| formula | symmetry | functional | remark | result |
|---|---|---|---|---|
| PrWN₃ | Pna2₁ | ML-hybrid DFT (HSE06) | 4f levels left out | estimated band gap with spin-orbit coupling 1.7 eV |
| FeCuAl | Pbcm | ML-DFT (r2SCAN) | - | density 6.6 g/cm³ |
| SrCa2Zn3Cr6O18 | C2/m | ML-r2SCAN+U | - | volume 10 Å³ per atom |
| BiSc3(BO3)4 | R-3 | ML-DFT (r2SCAN) | - | mean sound speed 4.3 km/s |